## Cd<sub>2</sub>Ti<sub>4</sub>O<sub>9</sub>F<sub>2</sub> (C2/m)
ML-r²SCAN results
highest phonon frequency ω<sub>max</sub>: 873 cm^-1

## Zn<sub>2</sub>Ga<sub>5</sub> (P4/mbm)
ML-r²SCAN results
highest phonon frequency ω<sub>max</sub>: 207 cm^-1

## LaTi<sub>7</sub>Si<sub>5</sub> (I-4m2)
ML-r²SCAN results
highest phonon frequency ω<sub>max</sub>: 410 cm^-1

## GeSiB (R-3m)
ML-r²SCAN+rVV10 results
highest phonon frequency ω<sub>max</sub>: 813 cm^-1

## Ti2InAu (R-3m)
ML-r²SCAN results
highest phonon frequency ω<sub>max</sub>: 253 cm^-1

## Mg<sub>3</sub>HfZr<sub>2</sub>N<sub>6</sub> (C2/m)
ML-r²SCAN results
highest phonon frequency ω<sub>max</sub>: 695 cm^-1

## La<sub>6</sub>CrO<sub>12</sub> (R-3)
ML-r²SCAN+U results
highest phonon frequency ω<sub>max</sub>: 665 cm^-1

## Pd2Zr (Pnma)
ML-r²SCAN results
highest phonon frequency ω<sub>max</sub>: 218 cm^-1

## Ca<sub>2</sub>Ge<sub>3</sub>O<sub>8</sub> (C2/m)
ML-r²SCAN results
highest phonon frequency ω<sub>max</sub>: 760 cm^-1

## UMnPb<sub>3</sub>F<sub>14</sub> (P-1)
ML-r²SCAN+U results
highest phonon frequency ω<sub>max</sub>: 587 cm^-1

## ordered La<sub>2</sub>YbBr<sub>0.5</sub>Cl<sub>0.5</sub>O<sub>4</sub> (P-1)
ML-r²SCAN results
highest phonon frequency ω<sub>max</sub>: 601 cm^-1

## SrCo2Ge2 (Cm)
ML-r²SCAN results
highest phonon frequency ω<sub>max</sub>: 282 cm^-1